Calculated results with some random noise added

With approximate HSE06, we obtain for Au migration by the interstitial mechanism in HfO2 (P21/c) (monoclinic, charge +3) a migration barrier (in all three dimensions) of 4.33 eV.
With approximate HSE06, we obtain for Sc replacing a Si atom beside Al at a Si site in 4H-SiC (P63mc) a binding energy (positive if they attract) (between neutral defects) of 0.3 eV.
With approximate HSE06, we obtain for Be on the Ga sublattice and Fe on the Ga sublattice on neighbouring sites in α-GaN a (0/-1) level measured from the valence band maximum of 0.33 eV.
With approximate HSE06, we obtain for Li on Ga's site next to a vacancy of O in β-Ga2O3 a ε(+2/+1) above the valence band maximum of 0.54 eV.
With approximate HSE06, we obtain for a complex of La replacing an Al atom and the Al vacancy in alpha-Al2O3 (R-3c) (remark: La_Al–v_Al(-3) may not be converged; La_Al–v_Al can rearrange into a lower defect; v_Al can rearrange into a lower defect) a pair binding energy at total charge -3 of 0.67 eV.
Calculations on one Hf atom in place of a host Zr atom with Si at a site normally held by Zr as its nearest neighbour in monoclinic ZrO2 (P21/c) with approximate HSE06 (remark: some electrons of Hf_Zr–Si_Zr(-2) may be the host's own; some electrons of Si_Zr(-2) may be the host's own) yield a binding energy of the complex formed via Hf_Zr(0) + Si_Zr(-2) → Hf_Zr–Si_Zr(-2) of 0.09 eV.
With approximate HSE06, we obtain for a single In atom replacing Si immediately neighbouring Pt at a site normally held by Si in silicon a fixed-charge binding energy (q = +1) of 0.96 eV.
Calculations on the nearest-neighbour configuration of the Si vacancy and a single Sn atom replacing Ge in SiGe, ordered as zinc blende (the real alloy is random) with approximate HSE06 yield a position of the -1/-2 level above the VBM of 0.76 eV.
Calculations on the Ti_Al-Zr_Al pair in wurtzite AlN with approximate HSE06 yield a location of ε(+2/+1) above the valence band edge of 3.08 eV.
Calculations on aluminum at a hafnium site next to gallium replacing a hafnium atom in Hf0.5Zr0.5O2 in hafnia's polar orthorhombic form, with Hf and Zr in alternate (001) planes with approximate HSE06 (remark: the host may rearrange around Al_Hf–Ga_Hf(0)) yield a binding energy associated with Al_Hf(0) + Ga_Hf(0) → Al_Hf–Ga_Hf(0) of 1.46 eV.
Calculations on one Mg atom in place of a host Si atom paired with an extra Cu atom between lattice sites at nearest-neighbour distance in α-quartz SiO2 with approximate HSE06 (remark: Mg_Si–Cu_i(+1) can rearrange into a lower defect; Mg_Si–Cu_i can rearrange into a lower defect) yield a distance of the +2/+1 level below the conduction band of 7.42 eV.
Calculations on Be on B's site next to a vacancy of B in h-BN (P63/mmc) with approximate HSE06 (remark: Be_B–v_B(0) can rearrange into a lower defect; Be_B–v_B(0) has rearranged away from the named sites; Be_B–v_B can rearrange into a lower defect) yield a 0/-1 ionization level above the VBM of 1.57 eV.
Calculations on a nearest-neighbor pair of a missing O atom and Ti replacing a Mg atom in MgO (Fm-3m) with approximate HSE06 (remark: Ti_Mg–v_O(+4) may not be converged) yield a transition level above valence band (+4/+3) of 1.5 eV.